# Machine-learning estimates (not first-principles results)

ML-HSE predicts that CMnO₃ [P2/c, no. 13] has a high-frequency dielectric constant ε∞ of 2.96.

ML-r²SCAN+rVV10 with HSE06 band edges predicts that Pm-3m LaAlO₃(110) grown on R-3m Sr₂NI(0001) has a valence band offset ΔEv (positive if lower in Sr₂NI) of -1.08 eV.

ML-r²SCAN+rVV10 gives CeCsGeS₆Sr₂ [P-1, no. 2] a valence-band hole effective mass of 48 m₀.

ML-r²SCAN predicts that Cd₂Cs₂O₃ [P2₁/c, no. 14] has a conduction-band effective mass of 0.277 m₀.